Surrogate-model predictions

Calculations on a Be dopant on a Ga site neighboring a Ta dopant on a Ga site (BeGa–TaGa) in GaN with surrogate HSE06 yield an association energy (> 0 is attractive) for Fermi energy at the valence band edge of 0.68 eV.